Estimates from a network trained on simulations for possibly hypothetical materials (not calculations):

formula, space group, method, result
monoclinic Ge5PPb3, C2/m, ML-DFT-r2SCAN, volume-normalised absorption cross-section of a small spherical particle in water over 400–700 nm 9 μm²/μm³
orthorhombic MgSn5Zn2, Imm2, ML-DFT-r2SCAN, interband ε_2 at 0.75 eV 110
tetragonal In9Mg2Sn, P4/mmm, ML-DFT-r2SCAN, shear wave velocity 1.03 km s⁻¹
Ba2PdO4, P4122, ML-DFT-r2SCAN, average acoustic velocity 2.6 km s⁻¹